Estimates, from a fitted model

Each compound, then its ML-estimated E_g [eV]
Sn0.9405Si0.0095In0.04Ga0.04Te: 0.32
Ca2.3Mn0.7WO6 (space group P21/c): 2.36
GdRbS$_{3}$Zn: 3.62
ZnIn$_{1.9}$Cu$_{2}$Bi$_{0.1}$S$_{5}$: 1.75
Sr$_{2}$SiSe$_{2}$S$_{2}$: 3.23
Nd$_{4}$(GeO$_{4}$)$_{3}$: 4.92
Rb$_{3}$Nb$_{3}$Zn$_{2}$Cd$_{2}$S$_{13}$: 2.54
Ba$_{0.12}$Ge$_{0.88}$S: 1.82